# Values estimated by a neural network for real and hypothetical materials (not simulated directly)

Formula  Space group  Case  Functional  Result
Cu₂MoZn(110) surface  Fm3̄m, #225  -  an ML model of the study of adsorption in HSE06+D4 (starting from r2SCAN's structures)  HSE06-D4 adsorption energy of CO -2.38 eV
Au₂CSe(001) surface  Cmcm, #63  -  ML-DFT-r2SCAN  Ead of F using r²SCAN 0.63 eV
Ga8SbAs7  F-43m  (110) surface  an ML model of the study of adsorption in HSE06 (starting from r2SCAN's structures)  energy of oxygen adsorption with the Heyd–Scuseria–Ernzerhof (HSE06) functional 0.99 eV
Y₄Al₃Sn(001) surface  Pmm2, #25  -  ML-RPBE  RPBE-calculated adsorption energy E_ads for CH₃ 0.49 eV
ordered K₁.₅Na₁.₅Ag₃P₂(011̄1) surface  P3m1, #156  -  an ML model of the study of adsorption in HSE06 (starting from r2SCAN+rVV10's structures)  energy of hydrogen adsorption with the Heyd–Scuseria–Ernzerhof (HSE06) functional -0.05 eV
GeSnS₃(100) surface  P2₁/c, #14  -  an ML model of the study of adsorption in HSE06+D4 (starting from r2SCAN's structures)  ΔE_ads of N (HSE06-D4) 2.13 eV
TiCu₃(211) surface  Pm3̄m, #221  -  ML-DFT-r2SCAN  Ead of H using r²SCAN -0.73 eV
Hf₂Al₃Sn₄(0001) surface  P6₃/mmc, #194  -  ML-DFT-r2SCAN  NH₃ adsorption energy using the regularized-restored SCAN (r²SCAN) functional -0.84 eV
Sr2Sn2PtO6  P-42m  (201) surface  ML-DFT-r2SCAN  NH₂ adsorption energy using the regularized-restored SCAN (r²SCAN) functional -0.71 eV
Zr₂PtCu(011) surface  P2₁/m, #11  -  ML-DFT-r2SCAN  Ead of O using r²SCAN -2.86 eV
ZrPdAu  P-62m  (11-21) surface  ML-DFT-r2SCAN  CO adsorption energy using the regularized-restored SCAN (r²SCAN) functional -1.60 eV
Rh₂Be₂In(110) surface  I4/mmm, #139  -  ML-RPBE  adsorption energy of atomic nitrogen at the GGA-RPBE level 0.18 eV
K₈Pd₆Se₁₃(112̄3) surface  R3̄m, #166  -  an ML model of the study of adsorption in HSE06+D4 (starting from r2SCAN's structures)  ΔE_ads of H (HSE06-D4) -0.17 eV
YZrFe10  Pmmm  (110) surface  ML-RPBE  adsorption energy of atomic hydrogen at the GGA-RPBE level -0.72 eV
Sr₂MnGe₂O₇ melilite(101) surface  -  -  an ML model of the study of adsorption in HSE06 (starting from r2SCAN's structures)  H₂O adsorption energy (HSE06) -0.99 eV
HfTh₆Al₃(310) surface  Im3̄, #204  -  ML-DFT-r2SCAN  CO adsorption energy using the regularized-restored SCAN (r²SCAN) functional -3.10 eV
ZrNi5  F-43m  (111) surface  ML-RPBE  adsorption energy of atomic hydrogen at the GGA-RPBE level -0.73 eV
PrMg₅Hg₂(110) surface  Immm, #71  -  ML-RPBE  adsorption energy of atomic oxygen at the GGA-RPBE level -1.93 eV
NaCo6Si6  P6/mmm  (10-11) surface  ML-RPBE  RPBE-calculated adsorption energy E_ads for OH -0.78 eV
KHg5Cl11  P21/m  (023) surface  ML-DFT-r2SCAN  Ead of N using r²SCAN 2.87 eV
PdAsO(100) surface  P2₁3, #198  -  an ML model of the study of adsorption in HSE06 (starting from r2SCAN's structures)  energy of nitrogen adsorption with the Heyd–Scuseria–Ernzerhof (HSE06) functional 2.10 eV
Sc₃Ti₄N₈(312̄) surface  C2/m, #12  -  an ML model of the study of adsorption in HSE06+D4 (starting from r2SCAN's structures)  ΔE_ads of O (HSE06-D4) 0.34 eV
SrAlC₂(010) surface  C2/m, #12  -  an ML model of the study of adsorption in HSE06 (starting from r2SCAN's structures)  energy of hydrogen adsorption with the Heyd–Scuseria–Ernzerhof (HSE06) functional -0.55 eV
Ta₁₃S₂₄(110) surface  P1̄, #2  -  ML-DFT-r2SCAN  H₂O adsorption energy using the regularized-restored SCAN (r²SCAN) functional -1.11 eV
CaMgPt₄(100) surface  F4̄3m, #216  -  ML-DFT-r2SCAN  Ead of F using r²SCAN -1.79 eV
FeCo5Ge2  P4/mmm  (100) surface  ML-RPBE  adsorption energy of atomic carbon at the GGA-RPBE level 1.57 eV
Rb₂PuCl₆(101̄2) surface  P6₃mc, #186  -  ML-DFT-r2SCAN  H₂O adsorption energy using the regularized-restored SCAN (r²SCAN) functional -0.72 eV
NaHfBe6CrTe10Se3  Pnma  (100) surface  an ML model of the study of adsorption in HSE06 (starting from r2SCAN+rVV10's structures)  CO adsorption energy (HSE06) -0.55 eV
Ba₂YAlO₅(001) surface  P2₁/c, #14  -  ML-RPBE  RPBE-calculated adsorption energy E_ads for OH 0.54 eV
ordered Hf₀.₂₅Ti₀.₇₅Sb(201) surface  Cmmm, #65  -  ML-RPBE  adsorption energy of atomic hydrogen at the GGA-RPBE level -0.40 eV
Nb₃Fe₃Au₂(101̄1) surface  R32, #155  -  ML-RPBE  adsorption energy of atomic carbon at the GGA-RPBE level 1.32 eV
HfPdZn2  Cmcm  (010) surface  an ML model of the study of adsorption in HSE06 (starting from r2SCAN's structures)  energy of hydrogen adsorption with the Heyd–Scuseria–Ernzerhof (HSE06) functional -0.12 eV